ML estimates for materials that may not exist.

When the point defect F_O in SrMoO₄ (Cmcm, orthorhombic) is calculated with ML-r2SCAN with HSE06 band edges (remark: further charges may be stable), the (+/0) defect level above the top of the valence band is 3.92 eV.